Learned estimates of DFT results for possibly hypothetical materials.

According to ML-DFT (r2SCAN), the rhombohedral SnMo$_6$Te$_8$(01$\bar{1}$2) surface (No. 148) has a tensile surface stress τ averaged over in-plane directions of 0.32 N/m.
According to ML-DFT (r2SCAN), the cubic NiRu(111) surface (No. 221) has a tensile surface stress τ averaged over in-plane directions of 2.80 N/m.
At the ML-DFT (r2SCAN) level, the orthorhombic NdNiSi$_2$(010) surface (No. 63) shows a tensile surface stress τ averaged over in-plane directions of 0.65 N/m.
According to ML-DFT (r2SCAN), the tetragonal Sr$_3$La$_4$Si$_9$Ge$_7$(001) surface (No. 123) has a tensile surface stress τ averaged over in-plane directions of 0.84 N/m.
According to ML-DFT (r2SCAN), the orthorhombic ScPd(001) surface (No. 63) has a tensile surface stress τ averaged over in-plane directions of 1.23 N/m.
According to ML-DFT (r2SCAN), the trigonal MoRu$_3$Ga$_2$(10$\bar{1}$0) surface (No. 164) has a tensile surface stress τ averaged over in-plane directions of 2.99 N/m.
According to ML-DFT (r2SCAN), the (01-14) surface of Ti9Hg2B16 (P-3m1) has a tensile surface stress τ averaged over in-plane directions of 2.55 N/m.
According to ML-DFT (r2SCAN), the monoclinic BaSr$_5$Au$_3$(103) surface (No. 10) has a tensile surface stress τ averaged over in-plane directions of 0.28 N/m.
According to ML-DFT (r2SCAN), the hexagonal Mn$_6$CuTe$_2$(10$\bar{1}$0) surface (No. 189) has a tensile surface stress τ averaged over in-plane directions of 0.57 N/m.
According to ML-DFT (r2SCAN), the (101) surface of Ca3BeCo6Si7 (I4/mmm) has a tensile surface stress τ averaged over in-plane directions of 0.74 N/m.
At the ML-DFT (r2SCAN) level, the tetragonal ZnPtGaO$_6$(110) surface (No. 102) shows a tensile surface stress τ averaged over in-plane directions of 1.16 N/m.
According to ML-DFT (r2SCAN), the (130) surface of Sr3Sn4Pb (Cmcm) has a tensile surface stress τ averaged over in-plane directions of 0.97 N/m.